crystal & space group & theory & maximum polar-mode LO frequency ω_LO [cm-1] \\
\hline
FeYCl5 & C2/c & ML-r2SCAN+U and HSE06 & 346 \\
CoSb2O4 & P42/m & ML-r2SCAN+U and PBEsol+U & 724 \\
LiMoO6As & I4/m & ML-r²SCAN & 1015 \\
TiLi2S3 & Fddd & ML-r2SCAN and r2SCAN+rVV10 & 430 \\
Bi2Mg2Sr & P-3m1 & ML-r2SCAN and r2SCAN+rVV10 & 236 \\
Al3Be2As3Te2 & Imm2 & ML-r2SCAN and r2SCAN+rVV10 & 529 \\
AgSbTeO6 & Imma & ML-r2SCAN and HSE06 & 836 \\
Ag4ZnLu4Ba3F24 & P42nm & ML-r²SCAN & 508 \\
ZnCa3O4 & Pm-3m & ML-r²SCAN & 568 \\
AlInAg2Se4 & I-4 & ML-r²SCAN & 365 \\
SrBiS3 & C2/m & ML-r²SCAN & 335 \\
UAl2O6 & C2/c & ML-r2SCAN+rVV10 and r2SCAN & 950 \\
Ag3LaSe3 & R-3 & ML-r²SCAN & 188 \\
MgAsF7 & Cmmm & ML-r²SCAN & 812 \\
Ti6RaBaO16 & C2/m & ML-r2SCAN+U and HSE06 & 997 \\
La2MgO4 & Fd-3m & ML-r²SCAN & 592 \\